Machine-learning estimates, not calculations

CsCl-type TmTl(111)/orthorhombic germanium selenide (100) stack | ML-predicted r²SCAN+rVV10 (remark: this method failed a lab check: work of separation) | work of separation W_sep: 1.68 J m-2
Immm K2PtS2(011) on Fm-3m CaS(100) | ML-predicted r²SCAN+rVV10 | work of separation W_sep: 0.33 J m-2
titanium disilicide (111) [Fddd]/face-centered cubic silver(110) stack | ML-predicted r²SCAN+rVV10 | work of separation W_sep: 1.92 J m-2
hexagonal LiPd(10-10)/rhombohedral PdCoO₂(01-12) stack | ML-predicted r²SCAN+rVV10 | work of separation W_sep: 2.4 J m-2
hexagonal aluminum diboride (0001)/rocksaline MgMoN₂(0001) stack | ML-predicted r²SCAN+rVV10 (remark: this method failed a lab check: work of separation) | work of separation W_sep: 2.58 J m-2
tetragonal BaNb₇O₉(001)/tetragonal Zr₃Te(100) stack | ML-predicted r²SCAN+rVV10 | work of separation W_sep: 2.06 J m-2
cubic gallium arsenide (111)B/cubic cadmium fluoride (110) stack | ML-predicted r²SCAN+rVV10 | work of separation W_sep: 0.95 J m-2
rhombohedral arsenic(0001)/trigonal IrGe₄(10-11) stack | ML-predicted r²SCAN+rVV10 | work of separation W_sep: 0.6 J m-2
hexagonal cadmium(0001)/α-GaGeTe(0001) stack | ML-predicted r²SCAN+rVV10 (remark: this method failed a lab check: work of separation) | work of separation W_sep: 0.35 J m-2
orthorhombic titanium monosilicide (210)/monoclinic cobalt monogermanide (100) stack | ML-predicted r²SCAN+rVV10 | work of separation W_sep: 2.89 J m-2
P4/mmm MnAl(001) on Aea2 Si2CN4(100) | ML-predicted r²SCAN+rVV10 (remark: this method failed a lab check: work of separation) | work of separation W_sep: 1.93 J m-2
cubic Ba₃SnO(110)/A15 Nb₃Au(110) stack | ML-predicted r²SCAN+rVV10 | work of separation W_sep: 1.78 J m-2
tetragonal Mo₃B₂(201)/cubic CoGa(110) stack | ML-predicted r²SCAN+rVV10 | work of separation W_sep: 3.79 J m-2
titanium dioxide (110) [P4₂/mnm]/cubic ScPdSb(110) stack | ML-predicted r²SCAN+rVV10 | work of separation W_sep: 1.76 J m-2
cubic LaPt₂(110)/rhombohedral neodymium aluminate (11-20) stack | ML-predicted r²SCAN+rVV10 (remark: this method failed a lab check: work of separation) | work of separation W_sep: 1.85 J m-2
Pbcn FeAl3Si2(001) on P4/nmm SmSF(001) | ML-predicted r²SCAN+rVV10 (remark: this method failed a lab check: work of separation) | work of separation W_sep: 1.43 J m-2